1. CaTiO3(010) deposited on TiO2(100) (P4_2/mnm): ML-r²SCAN+rVV10 with HSE06 band edges valence band discontinuity ΔE_v (positive if higher in CaTiO3) -0.32 eV
2. orthorhombic BaTiO3(010) deposited on YCrO3(100): ML-r²SCAN+rVV10 with HSE06 band edges valence band discontinuity ΔE_v (positive if higher in BaTiO3) -0.90 eV